| formula | theory | remark | predicted E_Tauc [eV] |
|---|---|---|---|
| amorphous Si60Ti40 oxide | ML-r²SCAN with HSE06's shift | a learned potential made the glass; this method failed a lab check | 4.7 |
| aluminum silicon oxynitride glass (Al0.92Si0.08O1.427N0.075) | ML-r²SCAN with HSE06's shift | a learned potential made the glass; this method failed a lab check | 5.4 |
| Zr0.51Nb0.38S0.11 glass | ML-r²SCAN with HSE06's shift | a learned potential made the glass; this method failed a lab check | 2.8 |
| Se0.57S0.23Ge0.2 glass | ML-r²SCAN with HSE06's shift | a learned potential made the glass; this method failed a lab check | 1.9 |
| amorphous Fe76Sr24 oxide | ML-r²SCAN with HSE06's shift | a learned potential made the glass; this method failed a lab check | 4.0 |
| P0.33Te0.27Se0.24Si0.16 glass | ML-r²SCAN with HSE06's shift | a learned potential made the glass; this method failed a lab check | 1.1 |
| Te0.52Ge0.41Sn0.07 glass | ML-r²SCAN with HSE06's shift | a learned potential made the glass; this method failed a lab check | 0.3 |
| Nb0.44Zr0.39La0.17O2.14 glass | ML-r²SCAN with HSE06's shift | a learned potential made the glass; this method failed a lab check | 4.4 |